Rough figures, taken from calculations and perturbed at random

Formula; Space group; Case; Method; Remark; Result
Al1 N1; -; pair made of hafnium incorporated on the aluminum sublattice and magnesium incorporated on the aluminum sublattice; approximate HSE06; -; (0/+1) level relative to the valence band maximum 0.18 eV
monoclinic HfO2; No. 14; pair made of magnesium incorporated on the hafnium sublattice and a lithium interstitial; approximate HSE06; the host may rearrange around Mg_Hf–Li_i(+1); binding energy E_b ((Mg_Hf-Li_i) (q = +1) from Mg_Hf (q = 0) + Li_i (q = +1), isolated defects minus complex) 0.45 eV
corundum (Al2O3); -; pair made of carbon incorporated on the aluminum sublattice and an aluminum-site vacancy; approximate HSE06; "C_Al–v_Al(-3) may not be converged; v_Al can rearrange into a lower defect"; binding energy E_b ((C_Al-V_Al) (q = -3) from C_Al (q = 0) + V_Al (q = -3), isolated defects minus complex) 1.1 eV
4H-SiC; P63mc; Al on Si's site next to Al on Si's site; approximate HSE06; -; (-2/-1) level's depth below the conduction band minimum 2.34 eV